However they are worded, all statements below give machine-learned estimates of the named method's results, not calculations or measurements. Some random noise has been added.

The ML-predicted HSE06 hybrid DFT binding energy (neutral defects, positive if bound) for As on Ca's site next to interstitial Mo in CaF2 (Fm-3m) is about 2.45 eV.
The ML-predicted HSE06 hybrid DFT pair binding energy (neutral pair from neutral constituents, energy released on pairing) for the vacancy-iron pair (V_Mo–Feᵢ) in 2H-molybdenum disulfide (P6₃/mmc, no. 194) is about 4.51 eV.
Question: For interstitial C at an interface site in the Y2Au/Si (001) stack (remark: an idealized interface), what is the segregation energy per dopant atom in ML-predicted r2SCAN meta-GGA? Answer: -2.44 eV.
For a copper–sulfur defect pair (Cu$_\text{i}$–S$_\text{i}$) in antiferrodistortive SrTiO$_3$, we find the ML-predicted HSE06 hybrid DFT binding energy (positive if they attract) (between neutral defects) to be 2.94 eV.
If you need the binding energy (> 0 is attractive) for neutral defects for the (Be_Ge–Ag_i) defect complex in rutile germanium dioxide, ML-predicted HSE06 hybrid DFT gives about 5.34 eV.
For a cobalt–tantalum defect pair (Co<sub>i</sub>–Ta<sub>i</sub>) in zinc blende cadmium telluride (F-43m), ML-predicted HSE06 hybrid DFT gives the binding energy (neutral pair from neutral constituents, > 0 is attractive) as about 2.9 eV.
The ML-predicted HSE06 hybrid DFT result for the complex binding energy (neutral defects, positive = bound) of the (C_Sb + Ti_Ga) complex in gallium antimonide-I is about 1.55 eV.
